Estimated by a model fitted to DFT

Crystal, Symmetry, Case, Method, Remark, Result
rock-salt TiN, -, N-site Sn with an adjacent N vacancy, estimated r2SCAN, -, migration barrier 3.98 eV
zinc-blende InP, -, Na_In + V_In complex in the -5 charge state, ML-estimated r2SCAN, -, rate-limiting migration barrier 1.72 eV
diamond-cubic carbon, Fd-3m, "vanadium diffusing interstitially, -1 charge state", ML-predicted DFT-HSE06, -, migration barrier 3.25 eV
HfZrO4, Pc, "As_Hf substitutional defect as a nearest neighbour of the Sr-on-Zr substitution, an ordered alloy", surrogate HSE06, -, binding energy associated with As_Hf(-3) + Sr_Zr(-2) → As_Hf–Sr_Zr(-5) -0.42 eV
monoclinic ZrO2, P21/c, complex of Ge substituting for Zr and a Cu interstitial, ML-estimated HSE06, -, binding energy (positive if they attract) (Ge_Zr(-2) + Cu_i(+1) → Ge_Zr–Cu_i(-1)) 1.06 eV
4H-SiC, -, Mn_Si-C_i complex, ML-HSE06, -, binding energy for E_F pinned at mid-gap 2.19 eV
monoclinic Ga2O3, -, Si_Ga-Ta_Ga pair, ML-HSE06, shallow levels aren't counted, energy of the +3/+2 transition below the conduction band bottom 1.09 eV
wurtzite GaN, P63mc, Sb on the Ga sublattice paired with one Y atom in place of a host Ga atom at nearest-neighbour distance, estimated HSE06, shallow levels aren't counted, E(+2/+1) − E_VBM 3.19 eV